# Surrogate-model predictions for known or invented materials (not first-principles results)

ML-DFT (r2SCAN) run on Lu2Co12P7 (P-6), P and Co on each other's sites, charge: 0 finished: E_f (close antisite pair) = 3.01 eV
ML-r2SCAN+U run on VSi₂O₆ (P1) finished: predicted Eg = 1.40 eV
ML-r2SCAN+rVV10 with HSE06 band edges run on PrScO₃(100) on CdTe(111)B (remark: 4f levels left out) finished: valence band lineup (PrScO₃ measured from CdTe) = -2.16 eV
ML-r2SCAN+rVV10 with HSE06 band edges run on Zn(0001) in contact with TiO₂(100) (rutile type) finished: φBn = 0.31 eV